| Crystal | Space group | Case | Method | Remark | (0/+) charge transition level above the VBM [eV] |
|---|---|---|---|---|---|
| In3FeO6 | R-3 | F on O's site | ML-DFT-HSE06 | further charges may be stable | 2.99 |
| Co1 La1 O3 | Pnma, No. 62 | interstitial Co (Co_i) | ML-r2SCAN with HSE06 band edges | further charges may be stable | 2.32 |
| Co2 Ge1 O5 | Cmcm, No. 63 | Fe atom occupying a Co lattice site (Fe_Co) | ML-r2SCAN with HSE06 band edges | further charges may be stable | 1.41 |
| Ag9 Al2 Au3 Ge1 Se7 | P-42m, No. 111 | Se-on-Ge antisite (Se_Ge) | ML-r2SCAN+rVV10 with HSE06 band edges | further charges may be stable | 0.19 |